Surrogate-model predictions

According to estimated HSE06, F migration by the interstitial mechanism in ZnS (F-43m) (zinc-blende, charge -1) has a migration barrier of 1.17 eV. At the estimated r2SCAN level, Se atom at an interstitial site in charge state -2 in Y2O3 (Ia-3) (bixbyite) shows a migration barrier of 1.59 eV. According to estimated HSE06, the Se_O-V_O pair carrying total charge 0 in MgO (rock-salt) has an activation energy for migration of 4.84 eV. According to ML-predicted r2SCAN, Pd_int(+2) in tetragonal ZrO2 has a hopping barrier for long-range diffusion of 2.29 eV. At the ML-predicted r2SCAN level, Te atom at an interstitial site in charge state +1 in C (Fd-3m) (diamond-cubic) shows a migration barrier of 6.04 eV. At the ML-estimated HSE06 level, Lu(i), q = +1 in Si3N4 (P63/m) (β-phase) shows a long-range migration barrier of 0.47 eV. At the ML-predicted r2SCAN level, interstitial Co atoms in charge state 0 in Ge (Fd-3m) (diamond-cubic) shows a migration energy of 0.18 eV. According to ML-estimated r2SCAN, Ru interstitial in the +2 charge state in HfO2 (P21/c) (monoclinic) has a hopping barrier for long-range diffusion of 3.64 eV. At the surrogate HSE06 level, substitutional Te on the O sublattice diffusing with a O vacancy, q = +2 in TiO2 (P42/mnm) (rutile) shows a long-range migration barrier of 2.17 eV. According to ML-predicted r2SCAN, Se on interstitial sites [+2] in Al2O3 (C2/m) (θ-phase) has a migration barrier of 0.63 eV. At the estimated r2SCAN level, Au migration by the interstitial mechanism in Si (Fd-3m) (diamond-cubic, charge -1) shows a migration enthalpy of 0.58 eV. According to estimated r2SCAN, interstitially diffusing Ni with charge +1 in MoS2 (bulk 2H) has a rate-limiting migration barrier of 0.75 eV.